Machine-learning estimates for known or invented materials:

Compound  Space group  Case  Functional  Remark  Result
cubic yttrium platinum sulfide Y2Pt2S7  #227  -  ML-r2SCAN+rVV10  -  predicted E_gap 0.75 eV
tetragonal zirconium technetium germanide ZrTc4Ge2  #136  -  ML-GGA-PBEsol  -  bulk elastic modulus 231 GPa
monoclinic magnesium tungsten oxide Mg3WO6  #15  T/K = 300  ML-r²SCAN  -  κL (isotopically pure) 3.7 W m-1 K-1
orthorhombic lithium chromium nitride LiCr2N3(011) surface  #44  -  ML-r²SCAN  -  r2SCAN-calculated adsorption energy E_ads for CO -1.27 eV
La5HfZr9O5  I-4m2  (1110) surface  ML-r²SCAN  -  WF 2.99 eV
SrCN2 (01-12)/MnPS3 (001) interface, fit 2  -  -  ML-r2SCAN+rVV10 with HSE06 band edges  -  band offset VBM(SrCN2) − VBM(MnPS3) 1.52 eV
monoclinic Mg4W3TeO16  #3  -  ML-r2SCANh  without LO-TO splitting  top zone-centre optical mode 914 cm^-1
glassy Mg-Ta-O (cation ratio Mg:Ta = 88:12)  -  -  ML-r²SCAN  a learned potential made the glass  E_form -2.81 eV atom⁻¹
Pnma BaCu2Se2(001) on Cmc21 SrBi2Ta2O9(100)  -  -  ML-r2SCAN+rVV10 with HSE06 band edges  -  band offset VBM(BaCu2Se2) − VBM(SrBi2Ta2O9) 2.88 eV
orthorhombic BeIrSbSe2(110) surface  #29  -  ML-r2SCAN+rVV10  -  ionization potential 5.19 eV
Cd5S6  R-3m  -  ML-HSE  -  heat of formation -0.55 eV atom⁻¹
HfO2 with a NbV metal gate, with 7 interfacial O atoms per nm²  -  -  ML-r²SCAN  a learned potential made the glass  work of adhesion Wad for rigid separation 2.99 J/m²
KSb0.75Ta0.25O3/SrSn0.75Zr0.25O3 (substrate: LaScO3(001))  -  -  an ML model of a dielectric-dependent hybrid + spin-orbit coupling  this method failed a lab check  band offset VBM(KTa0.25Sb0.75O3) − VBM(SrZr0.25Sn0.75O3) 0.21 eV
non-crystalline Fe-B-Sc (32 at.% B and 13 at.% Sc, balance Fe)  -  -  ML-r²SCAN  a learned potential made the glass; the modulus is about 15% above a fully relaxed glass's  Young's modulus 167 GPa
ScAg/6H-SiC (0001) stack  -  -  ML-r2SCAN with HSE06 band edges  this method failed a lab check  electron injection barrier 1.16 eV
orthorhombic Hg2CdTeS2(310) surface  #36  from the bulk band edges  ML-r2SCAN+rVV10  -  ionization potential 5.54 eV
tetragonal Cu2CdGeSe4  #121  N dopant on a Se site (N(Se))  ML-r2SCAN with HSE06 band edges  further charges may be stable  acceptor level (−/0) above Ev 0.05 eV
Pb(111) on Sb2O3(100) (valentinite structure)  -  -  ML-r2SCAN+rVV10 with HSE06 band edges  -  electron injection barrier 1.09 eV
NbB on CdS(000-1)  -  -  ML-r²SCAN  -  γ_int 0.85 J/m²
tetragonal silver gallium sulfide AgGaS2  #122  -  ML-HSE  -  electronic dielectric constant 5.78
trigonal Y6MnGe2S14  #143  -  ML-r²SCAN  -  electron band mass 1.75 m_0
hexagonal Ca-Al-In compound Ca3Al12In  #194  -  ML-r²SCAN  -  room-temperature resistivity 20.7 uOhm cm
glassy Se-Ge-Sb-Te (28 at.% Ge, 25 at.% Sb and 8 at.% Te, balance Se)  -  -  ML-r2SCAN+D3  a learned potential made the glass  E_form -0.07 eV atom⁻¹
W2B (211)/Sc2Si2O7 (110) interface  -  -  ML-r2SCAN+rVV10 with HSE06 band edges  this method failed a lab check  electron injection barrier 1.80 eV